Estimates, from a fitted model

For each compound: ML-estimated E_g [eV]; ML-estimated atomic volume Ω [Å³]
Ba0.92La0.08SnO3: 3.70 14.12
Sr2Lu0.5Y0.5NbO6: 3.99 13.88
Ba4HfGe3O12: 4.76 15.98
KBi(SO4)2: 4.07 13.82
SnSe1.9S0.1: 1.22 25.7
Ce13S17Cl3: 1.83 24.7
Cu1.95MnGe0.37Sn0.608Si0.032Se4: 1.32 23.2
N0.02O0.98: 3.42 14.33